Surrogate-model predictions

With ML-hybrid DFT (HSE06), we obtain for the N–Li complex (Nᵢ–Li_{Ge}) in quartz-type germanium(IV) oxide (remark: shallow levels aren't counted) a (+/0) level relative to the valence band maximum of 1.92 eV.
Calculations on the Na–vacancy complex (Naᵢ–V_{Hf}) in monoclinic hafnium(IV) oxide with surrogate hybrid DFT (HSE06) yield an association energy ((V_{Hf}-Naᵢ)[+] formed from V_{Hf}[0] + Naᵢ[+], positive means attraction) of 1.93 eV.
With ML-estimated DFT (r2SCAN), we obtain for diffusion of C-site Hf via C vacancies in diamond-cubic carbon in Fd-3m (q = -2) a migration barrier of 8.54 eV.
Calculations on the Ta–Be complex (Ta_{Ti}–Be_{Ti}) in anatase (titanium(IV) oxide) with estimated hybrid DFT (HSE06) yield an association energy (neutral defects, positive means attraction) of 2.64 eV.
Calculations on the Zr–Mg complex (Zr_{Hf}–Mg_{Hf}) in hafnon (hafnium(IV) silicate) with ML-hybrid DFT (HSE06) (remark: shallow levels aren't counted) yield an acceptor ionization energy (0/-) of 1 eV.
With ML-predicted hybrid DFT (HSE06), we obtain for the Be–As complex (Be_{Zr}–As_{Zr}) in ordered Hf₀.₅Zr₀.₅O₂ in Pc (ordered alloy structure) an association energy ((As_{Zr}-Be_{Zr})[3-] formed from As_{Zr}[-] + Be_{Zr}[2-], positive means attraction) of 0.24 eV.
Calculations on the Mg–Ge complex (Mg_{Si}–Ge_{Si}) in diamond cubic elemental silicon in Fd-3m with surrogate hybrid DFT (HSE06) (remark: shallow levels aren't counted) yield a (-/2-) level relative to the valence band maximum of 0.73 eV.
Calculations on the Zr–B complex (Zr_{Al}–B_{Al}) in rhombohedral lanthanum aluminium oxide in R-3c with ML-hybrid DFT (HSE06) yield an association energy ((B_{Al}-Zr_{Al})[3+] formed from B_{Al}[2+] + Zr_{Al}[+], positive means attraction) of 0.01 eV.
Calculations on the Li–Zn complex (Liᵢ–Zn_{Ga}) in CuAu-I ordered In₀.₅Ga₀.₅As (ordered alloy structure) with ML-hybrid DFT (HSE06) yield an association energy (neutral defects, positive means attraction) of 1.01 eV.
With ML-estimated hybrid DFT (HSE06), we obtain for N on O's site next to interstitial Cu in alpha-quartz SiO2 in P3221 an association energy ((N_{O}-Cuᵢ)[0] formed from N_{O}[-] + Cuᵢ[+], positive means attraction) of 2.01 eV.
Calculations on the S–F complex (S_{O}–F_{O}) in bixbyite diindium trioxide in Ia-3 with estimated hybrid DFT (HSE06) yield an association energy ((F_{O}-S_{O})[3+] formed from F_{O}[+] + S_{O}[2+], positive means attraction) of -0.45 eV.
With ML-estimated DFT (r2SCAN), we obtain for vanadium migration by the interstitial mechanism in SiC in F-43m (3C, charge 0) a migration barrier of 2.42 eV.
Calculations on the N–Si complex (Nᵢ–Si_{As}) in ZB gallium monoarsenide with surrogate hybrid DFT (HSE06) yield an association energy ((Si_{As}-Nᵢ)[0] formed from Si_{As}[-] + Nᵢ[+], positive means attraction) of 1.05 eV.
With ML-predicted hybrid DFT (HSE06), we obtain for the Ge–As complex (Ge_{Zr}–As_{O}) in monoclinic zirconium(IV) oxide in P2₁/c (remark: shallow levels aren't counted) a (3+/+) level's depth below the conduction band minimum of 2.8 eV.
Calculations on diffusion of Ta-site Pd via Ta vacancies in rock-salt tantalum(IV) carbide in Fm-3m with ML-predicted DFT (r2SCAN) yield a migration barrier of 4.16 eV.
Calculations on Na on Al's site next to Zn on Al's site in wurtzite AlN in P63mc with surrogate hybrid DFT (HSE06) yield an association energy ((Na_{Al}-Zn_{Al})[+] formed from Na_{Al}[+] + Zn_{Al}[0], positive means attraction) of 0.43 eV.